At the ML-r2SCAN+rVV10 level, CoPdTe4 (C2/m, monoclinic) shows a spin-orbit-corrected formation energy per atom of -0.27 eV per atom.
According to ML-DFT-r2SCAN, PdAuZn2 (P4/mmm) has a spin-orbit-corrected formation energy per atom of -0.38 eV per atom.
According to ML-DFT-r2SCAN, Ca2AgAl6Sn (P-4m2, tetragonal) has a spin-orbit-corrected formation energy per atom of -0.27 eV per atom.
At the ML-DFT-r2SCAN level, CuPtAu (C2/m) shows a spin-orbit-corrected formation energy per atom of -0.08 eV per atom.
At the ML-DFT-r2SCAN level, Pb3SrSb2O9 (P-3m1, trigonal) shows a spin-orbit-corrected formation energy per atom of -1.63 eV per atom.
According to ML-DFT-r2SCAN, BiCr2TeO8 (Cmmm, orthorhombic) has a spin-orbit-corrected formation energy per atom of -1.61 eV per atom.
According to ML-r2SCAN+rVV10, Ba3Na6Mg3Ge4Te16 (Cc, monoclinic) has a spin-orbit-corrected formation energy per atom of -0.97 eV per atom.
According to ML-DFT-r2SCAN, Bi7PtS5 (Cmcm, orthorhombic) has a spin-orbit-corrected formation energy per atom of -0.22 eV per atom.
At the ML-DFT-r2SCAN level, Hf3Ir3GaNi2 (P-62m, hexagonal) shows a spin-orbit-corrected formation energy per atom of -0.80 eV per atom.
At the ML-DFT-r2SCAN level, AgPd6Pt2Rh3 (Pm, monoclinic) shows a spin-orbit-corrected formation energy per atom of 0.03 eV per atom.
At the ML-r2SCAN+rVV10 level, B2CS (Pmc21, orthorhombic) shows a spin-orbit-corrected formation energy per atom of -0.37 eV per atom.
According to ML-DFT-r2SCAN, Ni2InTe (P21/c, monoclinic) has a spin-orbit-corrected formation energy per atom of -0.18 eV per atom.
According to ML-DFT-r2SCAN, LiMg5Al5Ag (Cm) has a spin-orbit-corrected formation energy per atom of -0.05 eV per atom.
At the ML-r2SCAN+rVV10 level, NaNpCl6 (C2/m, monoclinic) shows a spin-orbit-corrected formation energy per atom of -1.92 eV per atom.
According to ML-DFT-r2SCAN, Hf3NbSi (Pm-3m, cubic) has a spin-orbit-corrected formation energy per atom of -0.27 eV per atom.
According to ML-DFT-r2SCAN, Cu5Si2 (P21/m, monoclinic) has a spin-orbit-corrected formation energy per atom of -0.01 eV per atom.
At the ML-r2SCAN+rVV10 level, AlInSe2 (R3m, rhombohedral) shows a spin-orbit-corrected formation energy per atom of -0.70 eV per atom.
According to ML-DFT-r2SCAN, AgWAs2 (Imm2, orthorhombic) has a spin-orbit-corrected formation energy per atom of 0.06 eV per atom.
According to ML-DFT-r2SCAN, LaNiAuIn (F-43m) has a spin-orbit-corrected formation energy per atom of -0.49 eV per atom.
According to ML-r2SCAN+rVV10, C12H22N6O10 (P-1) has a spin-orbit-corrected formation energy per atom of -0.49 eV per atom.
According to ML-r2SCAN+rVV10, BaLiSbSe3 (C2/c) has a spin-orbit-corrected formation energy per atom of -1.28 eV per atom.
At the ML-r2SCAN+rVV10 level, TaGeBiAs2 (R3m, rhombohedral) shows a spin-orbit-corrected formation energy per atom of -0.14 eV per atom.
At the ML-DFT-r2SCAN level, Y4PtSb (P21/m, monoclinic) shows a spin-orbit-corrected formation energy per atom of -0.93 eV per atom.
At the ML-DFT-r2SCAN level, BiP2O6 (Cmcm, orthorhombic) shows a spin-orbit-corrected formation energy per atom of -1.96 eV per atom.
At the ML-DFT-r2SCAN level, Ga3Fe2Si2Pd2Pt8 (P63/mmc, hexagonal) shows a spin-orbit-corrected formation energy per atom of -0.51 eV per atom.
According to ML-DFT-r2SCAN, HfGa2NiAs2Pt2 (F-43m, cubic) has a spin-orbit-corrected formation energy per atom of -0.54 eV per atom.
At the ML-DFT-r2SCAN level, Mn10Pb3Sn3 (P-62m, hexagonal) shows a spin-orbit-corrected formation energy per atom of 0.07 eV per atom.
At the ML-DFT-r2SCAN level, Y2Pt4Ga3Ge (P-4m2, tetragonal) shows a spin-orbit-corrected formation energy per atom of -1.02 eV per atom.
At the ML-DFT-r2SCAN level, Sc3Rh2Ga9 (Immm, orthorhombic) shows a spin-orbit-corrected formation energy per atom of -0.65 eV per atom.
According to ML-r2SCAN+rVV10, SrPtBi (Pnma, orthorhombic) has a spin-orbit-corrected formation energy per atom of -0.81 eV per atom.
At the ML-r2SCAN+rVV10 level, Fr2AgAuF6 (I4/mmm) shows a spin-orbit-corrected formation energy per atom of -2.07 eV per atom.
According to ML-DFT-r2SCAN, V4SnC2Sb (P6/mmm, hexagonal) has a spin-orbit-corrected formation energy per atom of -0.35 eV per atom.